1. Ta17.3Nb7La6.1O69.7 glass: ML-r2SCAN with HSE06's shift (remark: a learned potential made the glass; this method failed a lab check) estimated Tauc band gap 4.53 eV
2. Hf34.8Lu4.3O30.4N30.4 glass: ML-r2SCAN with HSE06's shift (remark: a learned potential made the glass; this method failed a lab check) estimated Tauc band gap 3.21 eV
3. Ti27.9Bi3.4La3.1O65.6 glass: ML-r2SCAN with HSE06's shift (remark: a learned potential made the glass; this method failed a lab check) estimated Tauc band gap 3.90 eV
4. GaSbSe glass (atomic ratio Ga:Sb:Se = 26:19:55): ML-r2SCAN with HSE06's shift (remark: a learned potential made the glass; this method failed a lab check) estimated Tauc band gap 1.33 eV
5. Y34.1P4.2O61.7 glass: ML-r2SCAN with HSE06's shift (remark: a learned potential made the glass; this method failed a lab check) estimated Tauc band gap 5.36 eV
6. Al28.1Si8.9Ca1.5O61.5 glass: ML-r2SCAN with HSE06's shift (remark: a learned potential made the glass; this method failed a lab check) estimated Tauc band gap 5.90 eV
7. LaTiAsSe glass (atomic ratio La:Ti:As:Se = 35:20:39:6): ML-r2SCAN with HSE06's shift (remark: a learned potential made the glass; this method failed a lab check) estimated Tauc band gap 2.33 eV
8. BiZrSe glass (atomic ratio Bi:Zr:Se = 32:11:57): ML-r2SCAN with HSE06's shift (remark: a learned potential made the glass; this method failed a lab check) estimated Tauc band gap 1.46 eV
9. B30.8Ti7.7O61.5 glass: ML-r2SCAN with HSE06's shift (remark: a learned potential made the glass; this method failed a lab check) estimated Tauc band gap 4.81 eV
10. Ba22.8Ta9.4Nb4.7Sr2.4O60.6 glass: ML-r2SCAN with HSE06's shift (remark: a learned potential made the glass; this method failed a lab check) estimated Tauc band gap 4.88 eV
11. Si20.6Y8.2Mg6.2Nb3.9O44.6N16.5 glass: ML-r2SCAN with HSE06's shift (remark: a learned potential made the glass; this method failed a lab check) estimated Tauc band gap 3.94 eV
12. amorphous Y50Mo31Al19 oxide: ML-r2SCAN with HSE06's shift (remark: a learned potential made the glass; this method failed a lab check) estimated Tauc band gap 4.11 eV
13. amorphous B36Hf30Ba18Si16 oxide: ML-r2SCAN with HSE06's shift (remark: a learned potential made the glass; this method failed a lab check) estimated Tauc band gap 6.11 eV
14. amorphous Ta30Zn26Ga24Ru20 oxide: ML-r2SCAN with HSE06's shift (remark: a learned potential made the glass; this method failed a lab check) estimated Tauc band gap 3.80 eV
15. Si17.5La15B4O63.5 glass: ML-r2SCAN with HSE06's shift (remark: a learned potential made the glass; this method failed a lab check) estimated Tauc band gap 6.39 eV
16. amorphous Ge17As6Se77: ML-r2SCAN with HSE06's shift (remark: a learned potential made the glass; this method failed a lab check) estimated Tauc band gap 1.72 eV
17. Pb15.4Si12.8Nb5.5W2.9O63.4 glass: ML-r2SCAN with HSE06's shift (remark: a learned potential made the glass; this method failed a lab check) estimated Tauc band gap 4.03 eV
18. amorphous Ge21Te63Se16: ML-r2SCAN with HSE06's shift (remark: a learned potential made the glass; this method failed a lab check) estimated Tauc band gap 0.73 eV
19. TiGaSe glass (atomic ratio Ti:Ga:Se = 12:10:78): ML-r2SCAN with HSE06's shift (remark: a learned potential made the glass; this method failed a lab check) estimated Tauc band gap 1.38 eV
20. Si21.5Sn10.7Al1.3O66.4 glass: ML-r2SCAN with HSE06's shift (remark: a learned potential made the glass; this method failed a lab check) estimated Tauc band gap 4.16 eV
21. Si38.8La2.5O13.5N45.2 glass: ML-r2SCAN with HSE06's shift (remark: a learned potential made the glass; this method failed a lab check) estimated Tauc band gap 4.70 eV
22. La28.2Ta5.6Hf3.3O62.9 glass: ML-r2SCAN with HSE06's shift (remark: a learned potential made the glass; this method failed a lab check) estimated Tauc band gap 5.06 eV
23. GaGeTeSe glass (atomic ratio Ga:Ge:Te:Se = 18:8:59:15): ML-r2SCAN with HSE06's shift (remark: a learned potential made the glass; this method failed a lab check) estimated Tauc band gap 0.71 eV
24. WAsSe glass (atomic ratio W:As:Se = 8:28:64): ML-r2SCAN with HSE06's shift (remark: a learned potential made the glass; this method failed a lab check) estimated Tauc band gap 1.47 eV
25. Si21.1B10.7Ta2.8O65.3 glass: ML-r2SCAN with HSE06's shift (remark: a learned potential made the glass; this method failed a lab check) estimated Tauc band gap 6.06 eV
26. amorphous Sc62Ca32Mg6 oxide: ML-r2SCAN with HSE06's shift (remark: a learned potential made the glass; this method failed a lab check) estimated Tauc band gap 5.30 eV
27. amorphous Ge31Si29Se40: ML-r2SCAN with HSE06's shift (remark: a learned potential made the glass; this method failed a lab check) estimated Tauc band gap 1.09 eV
28. GeSbTe glass (atomic ratio Ge:Sb:Te = 37:18:45): ML-r2SCAN with HSE06's shift (remark: a learned potential made the glass; this method failed a lab check) estimated Tauc band gap 0.38 eV
29. amorphous Al57Si23Fe20 oxynitride with 5% N: ML-r2SCAN with HSE06's shift (remark: a learned potential made the glass; this method failed a lab check) estimated Tauc band gap 4.47 eV
30. amorphous Si75Lu25 oxide: ML-r2SCAN with HSE06's shift (remark: a learned potential made the glass; this method failed a lab check) estimated Tauc band gap 6.47 eV
31. Al23.7Ge12.8Sr1.1O62.3 glass: ML-r2SCAN with HSE06's shift (remark: a learned potential made the glass; this method failed a lab check) estimated Tauc band gap 4.67 eV
32. Hf29.5Nb3.3O67.2 glass: ML-r2SCAN with HSE06's shift (remark: a learned potential made the glass; this method failed a lab check) estimated Tauc band gap 4.52 eV